Estimated by a model fitted to DFT

Compound, Theory, Remark, Work of separation W_sep [J m-2]
Nb2C(100)/WSe2(0001) interface, estimated r²SCAN+rVV10, this method failed a lab check: work of separation, 1.28
BaMoO3(110)/Pt3Si(10-1) interface, estimated r²SCAN+rVV10, -, 1.69